Learned estimates of DFT results for real and hypothetical materials (not calculations).

At the ML-HSE06 level, monoclinic PbSbO5 in P21/c shows an estimated bandgap of 1.53 eV.
At the ML-HSE06 level, cubic Pb3P2S8 in P213 shows an estimated bandgap of 3.12 eV.
At the ML-HSE06 level, tetragonal Li2Ti2Mo2O in I4/mmm shows an estimated bandgap of 0.00 eV.
According to ML-HSE06, SiF4 in Pnma has an estimated bandgap of 9.87 eV.
According to ML-HSE06, SrAl2As2 in P1 has an estimated bandgap of 0.99 eV.
According to ML-HSE06, trigonal sodium triniobate in P321 has an estimated bandgap of 4.13 eV.
At the ML-QSGW level, LiGaSe2 in Pna21 shows an estimated bandgap of 4.47 eV.
According to ML-HSEsol, orthorhombic ZnAl3As3S in Pmn21 has an estimated bandgap of 2.34 eV.
According to ML-HSE06, rhombohedral Y6C3Te2 in R-3m has an estimated bandgap of 0.00 eV.
At the ML-HSE06 level, rhombohedral Li3Cd20SbSe24 in R3 shows an estimated bandgap of 1.01 eV.
At the ML-HSE06 level, tetragonal cadmium indium sulfide in P-42m shows an estimated bandgap of 2.35 eV.
According to ML-HSE06, tetragonal Sr24Ge7O36(CO4) in I-4m2 has an estimated bandgap of 4.62 eV.